Estimates for ideal, clean interfaces

LaFeO3(100) grown on CaF2(110) / ML-predicted r²SCAN+rVV10 / work of separation 1.07 J/m²
Pm-3m MgAu(110) on P-3m1 MgI2(0001) / ML-predicted r²SCAN+rVV10 (remark: this method failed a lab check: work of separation) / work of separation 0.28 J/m²
WSi2(110) grown on AlP(100) / ML-predicted r²SCAN+rVV10 (remark: this method failed a lab check: work of separation) / work of separation 2.01 J/m²
P-4m2 AlInAs2(100) [zincblende (110)] on P21/c HfO2(111) / ML-predicted r²SCAN+rVV10 / work of separation 1.26 J/m²